Learned estimates of DFT results for materials that may not exist (not calculations):

1. In₄O₈Si in C2/m, #12: ML-r2SCAN meta-GGA vibrational contribution to the free energy at 50 K 69.3 meV atom⁻¹
2. WAlB4 in Immm: ML-r2SCAN meta-GGA reflectance at a wavelength of 550 nm 40.7 %
3. BiMg₄NaSb₂ in P1̄, #2: ML-r2SCAN+rVV10 shifted to the HSE06 gap α_direct at λ = 589 nm 4.6 per μm
4. Cu₂Pt₃Ti₂ in C2/m, #12: ML-r2SCAN meta-GGA transport spin polarization Pt 4 %